A fitted model's guesses

Nd$_{5}$SnBi$_{4}$ (I4/m, #87) by ML-r²SCAN+rVV10 → modulus of rigidity (G) 27.2 GPa
NaAlSe$_{2}$ (Pna2$_{1}$, #33) by ML-r2SCAN → modulus of rigidity (G) 12.2 GPa
RbLi3Tl8In4F24 (Fm-3m) by ML-r2SCAN → modulus of rigidity (G) 18.6 GPa
Li2CuVO4 (Pc) by ML-r²SCAN+U → modulus of rigidity (G) 31.6 GPa